To the reader: each result here is what a machine-learned model estimates the named functional would give, not a calculation or measurement. Some random noise has been added.

Note on Au(111) on Mo-terminated Mo<sub>2</sub>B(001) (CuAl2 type) with 5.7 atoms/nm² of Cl trapped beneath the film (remark: this method has passed no lab check, and failed one on pairs that react): impurity-modified work of separation with ML-estimated r2SCAN+rVV10 is about 0.6 J/m^2.
Note that the ML-estimated r2SCAN+rVV10 relaxed separation work for HfO<sub>2</sub>(101) (tetragonal zirconia structure) coated with Ni(001), with an amount of B equivalent to 0.13 ML at the boundary (remark: this method failed a lab check: a work of adhesion's change between two substrates) is 1.49 J/m^2.
For a system consisting of the CuPd(110)-on-Hf-terminated SrHfO<sub>3</sub>(101) (orthorhombic perovskite type) interface carrying 0.90 ML of F (remark: this method failed a lab check: a work of adhesion's change between two substrates), the ML-estimated r2SCAN+rVV10 relaxed separation energy per unit area is 1.7 J/m^2.
The association energy for neutral pair from neutral constituents (> 0 is attractive) obtained with ML-estimated HSE for an antimony–phosphorus defect pair (Sb$_{O}$–P$_{O}$) in rutile SnO$_2$ (P4$_2$/mnm, No. 136) is 0.8 eV.
For a substitutional Sb atom at the plane of contact between HfSi<sub>2</sub> (C49) and SiGe(001) (remark: an idealized interface), the segregation energy (dopant energy at the best interface site minus that inside the semiconductor) at the ML-estimated r²SCAN level of theory is about -1.3 eV.
The entry for the Tl(0001)/B-terminated W<sub>2</sub>B(001) (CuAl2 type) boundary decorated with 8.1e14 F atoms per square centimetre (remark: not checked against measurements) records the ML-estimated r²SCAN work of adhesion (energy per area to part the interface into relaxed surfaces, leaving the impurity where the energy is lower) as 0.21 J/m^2.
This section concerns a complex of Ni substituting for Si and Hf substituting for Si in zinc-blende SiGe (an ordered alloy), whose complex binding energy (neutral pair from neutral constituents, positive means attraction) in ML-estimated HSE is 1.05 eV.
At the ML-estimated r²SCAN level, the relaxed work of separation (cost per unit area of detaching the film, with the impurity on the more favourable face) for Hf-terminated SrHfO<sub>3</sub>(101) (orthorhombic perovskite type) coated with Au(001), with 1.2e15 atoms/cm² of O at the boundary (remark: not checked against measurements) is about 1.1 J/m^2.
The short answer is that the ML-estimated r2SCAN+rVV10 relaxed interfacial work of separation for the Cd(0001)/B-terminated AlB<sub>2</sub>(0001) (aluminium diboride type) interface with 9.2 atoms of S per square nanometre (remark: this method has passed no lab check, and failed one on pairs that react) is 0.53 J/m^2.
The value we adopt for the ML-estimated r²SCAN best-site segregation energy of a single Ag interstitial at the SiGe(110) face beneath a layer of Mg (remark: an idealized interface) is -2.5 eV.
For Sn on the Si sublattice sitting between the ZrGa film and the Si(110) surface (remark: an idealized interface), ML-estimated r²SCAN gives the segregation energy (final minus initial energy as the dopant leaves the semiconductor interior for the best interface site) as -0.1 eV.
The interfacial work of separation obtained with ML-estimated r2SCAN+rVV10 for the Rh(111)/IrO<sub>2</sub>(101) (rutile type) interface after the addition of Cl at 6.1 atoms per nm² (remark: this method has passed no lab check, and failed one on pairs that react) is 0.6 J/m^2.
In the case of a vacant site bordered by one Bi and three S in substitutional positions in diamond-cubic Ge (Fd-3m), the total neutral-cluster binding energy from ML-estimated HSE is 8.0 eV.
In the case of the Co_i defect at the plane of contact between CoSi and Si(111) (remark: an idealized interface), the bulk-to-interface transfer energy (dopant energy at the best interface site minus that in the semiconductor) from ML-estimated r²SCAN is -2.3 eV.
For S at an interstitial site at the interface of Ta<sub>2</sub>Co (relaxed from COD 1524529) on Si(001) (remark: an idealized interface), the interface segregation energy (lowest-energy interface site minus semiconductor bulk site) at the ML-estimated r²SCAN level of theory is -1.56 eV.
